orthorhombic TiP2S6(110) on a cubic ZnSe(110) substrate; ML-r²SCAN+rVV10 (remark: this method failed a lab check); W_sep 0.17 J/m2